Q: What does ML-r2SCAN meta-GGA give for K₃Ga(BO₃)₂ in P-3m1?
A: The electron effective mass m* is 0.52 m₀.

Task: estimate the ML-r²SCAN+rVV10 result for C₂₂H₁₇N in C2.
Answer: electron effective mass m* 5.6 m₀

Q: What does ML-HSE06 with spin-orbit coupling where it matters, over all directions give for Mg₄CuO₅ in C2/m?
A: The electron effective mass m* is 4.2 m₀.

Q: What does ML-r²SCAN+rVV10 give for Sn₁₃H₆O₄Se₅ in Cm?
A: The electron effective mass m* is 0.54 m₀.

Q: What does ML-r²SCAN+rVV10 give for K₁₀Rb₃Na₇Sn₂Sb₂As₆ in P3m1?
A: The electron effective mass m* is 0.207 m₀.

Task: estimate the ML-r2SCAN meta-GGA result for Ba₂BeP₂ in Cmc2₁.
Answer: electron effective mass m* 0.51 m₀

Task: estimate the ML-r²SCAN+rVV10, without spin-orbit coupling, over all directions result for CaAlAsS in R3m.
Answer: electron effective mass m* 0.38 m₀

Q: What does ML-r2SCAN meta-GGA give for In2GaCl6 in P-3m1?
A: The electron effective mass m* is 0.91 m₀.

Task: estimate the ML-r²SCAN+rVV10 result for KPrTe₂ in R-3m.
Answer: electron effective mass m* 0.48 m₀

Task: estimate the ML-r2SCAN meta-GGA result for RaAlH₅ in P2₁.
Answer: electron effective mass m* 0.59 m₀

Task: estimate the ML-r2SCAN meta-GGA result for BeSnAsP in I2₁2₁2₁.
Answer: electron effective mass m* 0.37 m₀

Q: What does ML-r²SCAN+U give for Cu₁₉O₁₀ in P2/m?
A: The electron effective mass m* is 2.75 m₀.